Neural-network predictions for possibly hypothetical materials (not simulated directly)

At the ML-r2SCAN+U level, La4Mn2O7 [Cmce] (at 300 K) shows a lattice thermal diffusivity of 1.21 mm²/s. According to ML-r2SCAN+U, ScZrMoO6 [P42nm] (at 300 K) has a lattice thermal diffusivity of 2.07 mm²/s. According to ML-r2SCAN+U, Zr2MoO7 [P21/c] (at 300 K) has a lattice thermal diffusivity of 0.95 mm²/s. According to ML-r2SCAN+U, triclinic BaZn(SO₄)₂ [P1̄, no. 2] (300 K) has a lattice thermal diffusivity of 0.58 mm²/s. At the ML-r2SCAN+rVV10 level, RbK2Bi2InS6 [P-3m1] (at 300 K) shows a lattice thermal diffusivity of 0.90 mm²/s. According to ML-r2SCAN, monoclinic NaLaMgAgWO₇ [P2₁, no. 4] (300 K) has a lattice thermal diffusivity of 0.87 mm²/s. At the ML-r2SCAN level, Cr3VO6 [R32] (at 300 K) shows a lattice thermal diffusivity of 8.5 mm²/s. According to ML-r2SCAN, monoclinic Sr₂CaB₂F₁₃ [C2/c, no. 15] (300 K) has a lattice thermal diffusivity of 0.45 mm²/s. According to ML-r2SCAN, rhombohedral ZnInO₂ [R3̄m, no. 166] (300 K) has a lattice thermal diffusivity of 3.15 mm²/s. At the ML-r2SCAN level, Ca3Mg3Cd4O10 [P21] (at 300 K) shows a lattice thermal diffusivity of 1.34 mm²/s. According to ML-r2SCAN, orthorhombic AgScHfS₄ [Imma, no. 74] (300 K) has a lattice thermal diffusivity of 1.54 mm²/s. According to ML-r2SCAN+rVV10, monoclinic Rb₄Hg₃Zn₃Ge₂Se₁₂ [C2/c, no. 15] (300 K) has a lattice thermal diffusivity of 0.280 mm²/s. According to ML-r2SCAN, orthorhombic SrPt₂Se₃ [Fmmm, no. 69] (300 K) has a lattice thermal diffusivity of 1.08 mm²/s. At the ML-r2SCAN level, Ca3Ti2O7 [Cmc21] (at 300 K) shows a lattice thermal diffusivity of 1.28 mm²/s. At the ML-r2SCAN level, MgRuS4 [I41/a] (at 300 K) shows a lattice thermal diffusivity of 2.08 mm²/s. At the ML-r2SCAN level, orthorhombic CuGaTeS [I2₁2₁2₁, no. 24] (300 K) shows a lattice thermal diffusivity of 3.21 mm²/s.